CoZnSrF6 [No. 2], at a temperature of 300 K by ML-r2SCAN+U -> median lifetime of heat-carrying phonons 5.2 ps
Li2MoOF5 [Cm], at 300 K by ML-r2SCAN+U -> median lifetime of heat-carrying phonons 3.04 ps
Sr4LiGe4N8F [No. 104], at a temperature of 300 K by ML-r²SCAN -> median lifetime of heat-carrying phonons 11.8 ps
Ti3VO6 [R-3], at 300 K by ML-r2SCAN+U -> median lifetime of heat-carrying phonons 10.2 ps
C9H16O3 [No. 4], at a temperature of 300 K by ML-r²SCAN -> median lifetime of heat-carrying phonons 4.2 ps
Al2CuLa3O9 [No. 165], at a temperature of 300 K by ML-r²SCAN -> median lifetime of heat-carrying phonons 2.53 ps
VAsO4 [No. 52], at a temperature of 300 K by ML-r²SCAN -> median lifetime of heat-carrying phonons 3.33 ps
Ac3O4Cl [P4/mmm], at 300 K by ML-r²SCAN -> median lifetime of heat-carrying phonons 7.9 ps
TmLiTe2 [No. 166], at a temperature of 300 K by ML-r2SCAN+rVV10 -> median lifetime of heat-carrying phonons 7.6 ps
YLaO3 [No. 141], at a temperature of 300 K by ML-r²SCAN -> median lifetime of heat-carrying phonons 19.9 ps
TiGd2O5 [No. 15], at a temperature of 300 K by ML-r²SCAN -> median lifetime of heat-carrying phonons 8.4 ps
CuPtCaO4 [No. 74], at a temperature of 300 K by ML-r²SCAN -> median lifetime of heat-carrying phonons 20.1 ps
WNbKS6 [No. 46], at a temperature of 300 K by ML-r²SCAN -> median lifetime of heat-carrying phonons 3.07 ps
Ag2Cu2ZnZrGeS4 [No. 2], at a temperature of 300 K by ML-r²SCAN -> median lifetime of heat-carrying phonons 3.22 ps
KCdZn2B2O6Cl [No. 163], at a temperature of 300 K by ML-r²SCAN -> median lifetime of heat-carrying phonons 4.6 ps
B [No. 66], at a temperature of 300 K by ML-r2SCAN+rVV10 -> median lifetime of heat-carrying phonons 22.1 ps
RaW2(PO4)2 [P21/c], at 300 K by ML-r2SCAN+U -> median lifetime of heat-carrying phonons 10.0 ps
GaScO3 [No. 185], at a temperature of 300 K by ML-r²SCAN -> median lifetime of heat-carrying phonons 14.2 ps
Pb3TeO5 [No. 4], at a temperature of 300 K by ML-r²SCAN -> median lifetime of heat-carrying phonons 8.2 ps
Th3TeO8 [No. 8], at a temperature of 300 K by ML-r2SCAN+rVV10 -> median lifetime of heat-carrying phonons 8.4 ps
CaSn3S4 [R3], at 300 K by ML-r2SCAN+rVV10 -> median lifetime of heat-carrying phonons 7.9 ps
Ba2Sc3Ga5C3O8 [Pmc21], at 300 K by ML-r²SCAN -> median lifetime of heat-carrying phonons 9.8 ps
SnAg2GeSe4 [No. 121], at a temperature of 300 K by ML-r²SCAN -> median lifetime of heat-carrying phonons 2.30 ps
GaS4 [No. 15], at a temperature of 300 K by ML-r2SCAN+rVV10 -> median lifetime of heat-carrying phonons 6.9 ps